Surrogate-model predictions

| Formula | Functional | Remark | Work of interfacial separation [J m-2] |
|---|---|---|---|
| MgAu (100)/Rb2S5 (001) stack | surrogate r2SCAN+rVV10 | this method failed a lab check: work of separation | 1.9 |
| LuMg (111)/CaHBr (001) stack | surrogate r2SCAN+rVV10 | this method failed a lab check: work of separation | 0.4 |
| P63/mmc Ta2GaC(0001) on Pm-3m TiIr3(110) | surrogate r2SCAN+rVV10 | - | 6.4 |
| LiPd (10-10)/In (101) stack | surrogate r2SCAN+rVV10 | - | 2.6 |
| La2Si2O7 (011)/LaGaO3 (001) stack | surrogate r2SCAN+rVV10 | - | 1.1 |
| SiO2 (101) [I-42d]/MgAl2Se4 (0001) stack | surrogate r2SCAN+rVV10 | - | 0.9 |
| Fe3Al2Si4 (010)/Ge (110) stack | surrogate r2SCAN+rVV10 | this method failed a lab check: work of separation | 2.6 |
| HgCdO2 (100)/Sr2PdO3 (001) stack | surrogate r2SCAN+rVV10 | - | 0.9 |
| TiGa3 (001)/CaMoO4 (001) stack | surrogate r2SCAN+rVV10 | this method failed a lab check: work of separation | 1.8 |
| CrCl3 (0001)/trigonal La2O3 (0001) stack | surrogate r2SCAN+rVV10 | - | 0.3 |
| P63/mmc Ru(10-11) on Pm-3m Ca3PN(110) | surrogate r2SCAN+rVV10 | this method failed a lab check: work of separation | 1.4 |
| Zr5Te4 (110)/ZrPtGe (100) stack | surrogate r2SCAN+rVV10 | - | 2.2 |
| ZrS (001)/AgCuS (010) stack | surrogate r2SCAN+rVV10 | this method failed a lab check: work of separation | 0.8 |
| Cu3Au (111)/Ta3AlC2 (0001) stack | surrogate r2SCAN+rVV10 | - | 4 |
| K (110)/Nb3Sn (110) stack | surrogate r2SCAN+rVV10 | - | 1.2 |
| BaSb2O6 (10-11)/ferroelectric orthorhombic ZrO2 (110) stack | surrogate r2SCAN+rVV10 | - | 1.8 |
| YNi2 (100)/SnTe (100) stack | surrogate r2SCAN+rVV10 | this method failed a lab check: work of separation | 2.5 |
| HoTl (111)/Os (0001) stack | surrogate r2SCAN+rVV10 | - | 3.3 |
| Ti (10-11)/B6P (0001) stack | surrogate r2SCAN+rVV10 | this method failed a lab check: work of separation | 5.3 |
| Mo2GaC (10-10)/Ta2Si (211) stack | surrogate r2SCAN+rVV10 | - | 3 |
| CrB (010)/Ce2N2Se (01-11) stack | surrogate r2SCAN+rVV10 | this method failed a lab check: work of separation | 2.4 |
| ThSe2 (100)/MgB4 (101) stack | surrogate r2SCAN+rVV10 | - | 1.6 |
| P-4m2 AlInAs2(001) [zincblende (100)] on F-43m TiPtGe(100) | surrogate r2SCAN+rVV10 | - | 1.8 |
| Im-3m Ir3Ge7(100) on Pm-3m Na3OCl(100) | surrogate r2SCAN+rVV10 | this method failed a lab check: work of separation | 1.3 |